Surrogate-model predictions

| compound | symmetry | case | theory | remark | result |
|---|---|---|---|---|---|
| rutile TiO2 | P42/mnm | vacancy of Ti next to interstitial Li | ML-estimated HSE06 | - | binding energy of the complex (V_{Ti} (q = 0) + Li_{i} (q = +1) ⇌ (V_{Ti}-Li_{i}) (q = +1), energy released on pairing) 0.65 eV |
| zinc-blende indium phosphide | - | C_{P}–Ni_{i} | ML-estimated HSE06 | - | binding energy of the complex (C_{P} (q = -1) + Ni_{i} (q = 0) ⇌ (C_{P}-Ni_{i}) (q = -1), energy released on pairing) 0.33 eV |
| 4H-silicon carbide | - | P_{C}–Zn_{C} | ML-HSE06 | shallow levels aren't counted | (0/-1) level relative to the valence band maximum 1.46 eV |
| silicon | Fd-3m | migration of the La_{Si}–V_{Si} pair, diamond-cubic, neutral charge state | ML-estimated r²SCAN | - | migration barrier 2.89 eV |
| rutile tin dioxide | - | La_{Sn}–P_{Sn} | surrogate HSE06 | shallow levels aren't counted | (+2/+1) level relative to the valence band maximum 0.15 eV |
| bixbyite yttrium oxide | - | Mn_{i}–O_{i} | ML-predicted HSE06 | shallow levels aren't counted | (0/-1) level relative to the valence band maximum 3.4 eV |
| BN | F-43m | K on B's site next to interstitial F | estimated HSE06 | shallow levels aren't counted | (+2/+1) level relative to the valence band maximum 0.09 eV |
| zinc-blende SiGe | - | Nb_{Si}–Pt_{Ge}, modeled as an ordered alloy | surrogate HSE06 | - | binding energy of the complex (Fermi level at the conduction band minimum, energy released on pairing) 0.71 eV |